Surrogate-model predictions

surrogate HSE06 predicts that a nearest-neighbor pair of interstitial Zr and N on the O site in monoclinic ZrO2 (P21/c) has an energy released by the reaction N_O(-1) + Zr_i(+4) → N_O–Zr_i(+3) of 1.65 eV.
ML-predicted HSE06 gives one Mg atom in place of a host Zr atom and Ba at a site normally held by Hf side by side in HfZrO4 (Pc) (an ordered alloy) (remark: shallow levels aren't counted) a ε(-2/-4) − E_V of 2.21 eV.
ML-HSE06 gives the In_Ti-V_O pair in anatase TiO2 (remark: shallow levels aren't counted) a +2/+1 charge-state transition energy above the VBM of 0.63 eV.
ML-estimated r2SCAN gives vacancy-mediated Y_C (V_C partner) in the +3 charge state in 4H-SiC a long-range migration barrier of 5.11 eV.
ML-HSE06 gives the nearest-neighbour pair of Sn substituting for Hf and La substituting for Hf in polar orthorhombic HfO2 (remark: shallow levels aren't counted) a +2/+1 charge-state transition energy above the VBM of 0.38 eV.
ML-r2SCAN predicts that the +3 state of Br atom at an interstitial site in Al2O3 (θ-phase) has an energy barrier for diffusion (excluding formation) of 0.96 eV.
ML-predicted HSE06 gives the first-neighbour pair formed by Mn on the Zn sublattice and Fe occupying one Zn site in wurtzite ZnO (P63mc) a binding energy (attraction positive) for Fe_Zn(0) + Mn_Zn(0) → Fe_Zn–Mn_Zn(0) of 0.19 eV.
surrogate HSE06 predicts that Ti substituting for Y beside Lu in place of one Y atom in cubic Y2O3 (remark: shallow levels aren't counted) has a location of ε(0/-1) above the valence band edge of 5 eV.